- Fr3AgNiSeO6 (space group C2): ML-r2SCAN+U valence-band hole effective mass 4.5 m_0
- Cs2PdBr6 (space group Fm-3m): ML-r2SCAN+rVV10 valence-band hole effective mass 2.03 m_0
- Ag4TlF7 (space group P1): ML-r²SCAN valence-band hole effective mass 9.1 m_0
- BiSnSbO6 (space group P-31c): ML-r²SCAN valence-band hole effective mass 0.68 m_0
- CsPaCl6 (space group F-43m): ML-r2SCAN+rVV10 valence-band hole effective mass 3.5 m_0
- Li6PbF8 (space group R-3): ML-r²SCAN valence-band hole effective mass 5.2 m_0
- Ga2WN4 (space group Pmc2_1): ML-r2SCAN+rVV10 valence-band hole effective mass 1.50 m_0
- Ba14Si3As12 (space group R3): ML-r2SCAN+rVV10 valence-band hole effective mass 4.9 m_0
- K4Si4Te5S5 (space group P4/n): ML-r²SCAN valence-band hole effective mass 1.87 m_0
- KThS2F (space group P2_1/m): ML-r2SCAN+rVV10 valence-band hole effective mass 3.07 m_0
- Ga4SnTe9 (space group Cc): ML-r²SCAN valence-band hole effective mass 1.12 m_0
- CsPuCl4 (space group P2_1/c): ML-r2SCAN+rVV10 valence-band hole effective mass 37 m_0